Estimates, from a fitted model

# ML-estimated Debye temperature Θ_D [K]; ML-estimated total thermal conductivity [W/(cm K)]; ML-estimated hardness [GPa]; ML-estimated highest Γ-point phonon frequency [cm⁻¹]
cubic Fe3 N1 Si1 (Pm-3m, #221), 543 0.12 12.5 677
Ge2CS, 288 0.13 5.2 879
Pd2 Sn4 Tb5, 252 0.067 3.75 186
ZrCoGa2, 399 0.17 7.6 276
Li2HgI4, 107 0.0062 0.59 277
Fd-3m Al2Sn2O7, 647 0.050 17.4 859
tetragonal Ba2 O4 Rh1 (I41/acd, #142), 348 0.023 5.8 646
C1 Nb6 Ru6, 387 0.10 9.2 462